Machine-learning estimates, not calculations

cubic Sc2O3 (space group Ia-3), interstitial H next to interstitial vanadium (V, which isn't a vacancy)
functional: estimated HSE06
E<sub>b</sub> for H<sub>i</sub>′ + vanadium<sub>i</sub>′ ⇌ (H<sub>i</sub>–vanadium<sub>i</sub>)′′ (positive if bound): 0.15 eV

α-quartz GeO2 (space group P3121), In on Ge's site next to Zn on Ge's site
functional: ML-HSE06
E<sub>b</sub> for neutral pair from neutral constituents (positive if bound): 1.21 eV

alpha-quartz SiO2 (space group P3221), interstitial H next to interstitial Li
functional: ML-predicted HSE06
E<sub>b</sub> for H<sub>i</sub><sup>•</sup> + Li<sub>i</sub><sup>•</sup> ⇌ (H<sub>i</sub>–Li<sub>i</sub>)<sup>••</sup> (positive if bound): -1.15 eV

beta-Si<sub>3</sub>N<sub>4</sub>, pair made of a calcium substitutional on silicon and interstitial vanadium
functional: surrogate HSE06
E<sub>b</sub> for Ca<sub>Si</sub>′′ + vanadium<sub>i</sub><sup>••</sup> ⇌ (Ca<sub>Si</sub>–vanadium<sub>i</sub>)<sup>×</sup> (positive if bound): 3.16 eV